Rough figures, taken from calculations and perturbed at random

approximate HSE06 gives a Li interstitial beside Sr on the Hf site in monoclinic HfO2 (remark: the host may rearrange around Sr_Hf–Li_i(+1)) a +1/-1 level, VBM-referenced of 0.93 eV.